# ML estimates for possibly hypothetical materials (not calculations)

Within ML-HSE06 hybrid DFT, SrV₂O₆ (strontium vanadium oxide) in No. 31 is found to have a predicted band gap of 3.8 eV.

the interface between Sr₃Sn and a-HfSiO₄, with 4.5 interfacial O atoms per nm² was studied in ML-r2SCAN meta-GGA (remark: a learned potential made the glass; this method failed a lab check), where its effective work function equals 3.7 eV.

Cs2PbSn in C2/c was studied in ML-r2SCAN+rVV10, where its shear modulus equals 5 GPa.

Al₂SrSb₂O₇ in No. 155 (for T = 300 K) was studied in ML-r2SCAN meta-GGA, where its isotopically pure lattice thermal conductivity equals 4 W/(m K).

57.6ZrO₂-33.7SiO₂-8.7Li₂O glass (mol%) was studied in ML-r2SCAN meta-GGA (remark: a learned potential made the glass), where its static dielectric constant equals 14.

Within ML-r2SCAN+rVV10, 54B₂O₃-46Y₂O₃ glass (mol%) (remark: a learned potential made the glass) is found to have a Young's modulus of 89 GPa.

Within ML-r2SCAN meta-GGA, the Pb–Ca exchange defect in CaPb₂O₃ (calcium lead oxide) in No. 36 (charge: 0) is found to have an energy to exchange two nearby atoms of 0.8 eV.

The (011) surface of Mg₃Ti₆Hg₃AsPd₇ in No. 66 was studied in ML-RPBE, where its adsorption energy of H by RPBE equals -0.5 eV.